Machine-learning estimates for possibly hypothetical materials (not first-principles results).

We ran ML-r2SCAN+rVV10 on Y$_{2}$Te$_{2}$Se (Ibam) and found that its estimated a$_{V}$ (lowest direct gap) is 3.67 eV.
We ran ML-r2SCAN+rVV10 on F$_{12}$H$_{10}$BrCuN$_{6}$ (P-1) and found that its estimated a$_{V}$ (lowest direct gap) is 0.49 eV.
We ran ML-r2SCAN+rVV10 on C$_{24}$H$_{24}$BN$_{6}$O$_{8}$Se$_{2}$ (P-1) and found that its estimated a$_{V}$ (lowest direct gap) is 0.57 eV.
We ran ML-r²SCAN on BaLaAuS$_{3}$ (Cmcm) and found that its estimated a$_{V}$ (lowest direct gap) is -0.75 eV.
We ran ML-r²SCAN on MgNbO$_{2}$N (Pmc2$_{1}$) and found that its estimated a$_{V}$ (lowest direct gap) is 0.64 eV.
We ran ML-r2SCAN+rVV10 on C$_{9}$H$_{8}$I$_{2}$O$_{3}$ (P2$_{1}$) and found that its estimated a$_{V}$ (lowest direct gap) is 1.42 eV.
When Ba$_{3}$InRhO$_{6}$ (R-3c) is calculated with ML-r²SCAN, the estimated a$_{V}$ (lowest direct gap) is -4.43 eV.
We ran ML-r²SCAN on RuAsO$_{4}$ (Cmcm) and found that its estimated a$_{V}$ (lowest direct gap) is 0.52 eV.